Compound	Theory	Remark	Interface separation energy [J m-2]
Ba2ZnSb2(110) (Ibam) covered by Al(100) (Fm-3m)	ML-r2SCAN+rVV10	this method failed a lab check	0.78
CoSi(110) (P2_13) covered by Mo5Si3(101) (I4/mcm)	ML-r2SCAN+rVV10	this method failed a lab check	4.04
CaZn2P2(0001) (P-3m1) covered by Sr2ZnN2(001) (I4/mmm)	ML-r2SCAN+rVV10	this method failed a lab check	1.12
NbGa3(001) (I4/mmm) covered by Al(111) (Fm-3m)	ML-r2SCAN+rVV10	this method failed a lab check	2.60
HfO2(100) (P4_2/nmc) covered by LaBO3(101) (Pnma)	ML-r2SCAN+rVV10	this method failed a lab check	1.79
P-3m1 CaI2(0001) on R-3m NaHoS2(10-14)	ML-r2SCAN+rVV10	this method failed a lab check	0.23
Li2O(111) (Fm-3m) covered by HfN(100) (Fm-3m), coincidence cell 2	ML-r2SCAN+rVV10	this method failed a lab check	0.74
CoGe(001) (C2/m) covered by MoTe2(0001) (P6_3/mmc)	ML-r2SCAN+rVV10	this method failed a lab check	1.29
Y3Al5O12(100) (Ia-3d) covered by In(110) (I4/mmm)	ML-r2SCAN+rVV10	this method failed a lab check	0.94
TaBO4(110) (I4_1/amd) covered by GaS(0001) (P6_3/mmc)	ML-r2SCAN+rVV10	this method failed a lab check	0.23
BeO(10-10) (P6_3mc) covered by Co2MnSn(100) (Fm-3m)	ML-r2SCAN+rVV10	this method failed a lab check	1.28
K3Sb(10-10) (P6_3/mmc) covered by MgBr2(0001) (P-3m1), coincidence cell 2	ML-r2SCAN+rVV10	this method failed a lab check	0.12